Approximate values: calculated results with some random noise added.

At the approximate r2SCAN+rVV10 with HSE06 band edges level, the conduction-band offset (SiC minus GaP) for F-43m SiC(110) on F-43m GaP(110) is about -0.76 eV.
Turning to P63/mmc YCuO2(10-10) on Fm-3m MgSe(100), the approximate r2SCAN+rVV10 with HSE06 band edges conduction-band offset (YCuO2 minus MgSe) amounts to about 0.44 eV.
For Ba2NF (10-11) covered by Ca2Si (001), the conduction-band offset (Ca2Si minus Ba2NF) at the approximate r2SCAN+rVV10 with HSE06 band edges level of theory is 0.73 eV.
Approximate r2SCAN+rVV10 with HSE06 band edges puts the conduction-band offset (CdTe minus Na3Sb) for F-43m CdTe(110) on P63/mmc Na3Sb(0001) at about 0.0 eV.
For the conduction-band offset (InAs minus Ge2Sb2Te5) for Ge2Sb2Te5 (0001) covered by InAs (111)A, the approximate r2SCAN+rVV10 with HSE06 band edges value is about 0.34 eV.
Evaluating the conduction-band offset (Sr2Sn minus Si2N2O) for Si2N2O (110) covered by Sr2Sn (100) with approximate r2SCAN+rVV10 with HSE06 band edges gives about -2.09 eV.
System: monoclinic HfO2 (11-1) covered by Ag2BaGeS4 (001); functional: approximate r2SCAN+rVV10 with HSE06 band edges; conduction-band offset (Ag2BaGeS4 minus HfO2): -1.7 eV.
Based on approximate r2SCAN+rVV10 with HSE06 band edges, the conduction-band offset (Li2Te minus CuInSe2) for CuInSe2 (110) covered by Li2Te (110) is estimated at 1.5 eV.
The approximate r2SCAN+rVV10 with HSE06 band edges functional places the conduction-band offset (GaS minus KAgO) for KAgO (110) covered by GaS (0001) at -2.1 eV.
In the approximate r2SCAN+rVV10 with HSE06 band edges description of Ta2O5 (100) covered by SiO2 (101) (P4_12_12), the conduction-band offset (SiO2 minus Ta2O5) is 2.42 eV.
Result for InP (110) covered by BaF2 (110), approximate r2SCAN+rVV10 with HSE06 band edges level, conduction-band offset (BaF2 minus InP): 1.92 eV.
Q: What is the approximate r2SCAN+rVV10 with HSE06 band edges conduction-band offset (SrS minus SrAs) for Fm-3m SrS(100) on P-62m SrAs(10-10)? A: 0.8 eV.
The conduction-band offset (Sb2S3 minus SiGe) for SiGe (110) covered by Sb2S3 (100), according to approximate r2SCAN+rVV10 with HSE06 band edges, is -0.21 eV.
In approximate r2SCAN+rVV10 with HSE06 band edges, the conduction-band offset (Ge minus InSe) associated with InSe (0001) (P6_3/mmc) covered by Ge (111) is about 0.97 eV.
For the conduction-band offset (ZnGa2Te4 minus NbRuSb) of NbRuSb (100) covered by ZnGa2Te4 (100), approximate r2SCAN+rVV10 with HSE06 band edges yields about 1.1 eV.
Checked the approximate r2SCAN+rVV10 with HSE06 band edges conduction-band offset (TiO2 minus Ga2O3) for P42/mnm TiO2(100) on C2/m Ga2O3(100) and got -0.52 eV.
Approximate r2SCAN+rVV10 with HSE06 band edges conduction-band offset (CaCrO4 minus Ge) for Ge (111) covered by CaCrO4 (100): about -1.0 eV.
Approximate r2SCAN+rVV10 with HSE06 band edges predicts the conduction-band offset (SrS minus As2Se3) for As2Se3 (010) covered by SrS (100) to be 1.4 eV.
